Rough figures, taken from calculations and perturbed at random

Q: What does approximate HSE06 give for Si in place of one Hf atom paired with Y on the Hf site in polar orthorhombic HfO2 (Pca21)?
A: The 0/-1 level relative to the VBM is 1.13 eV.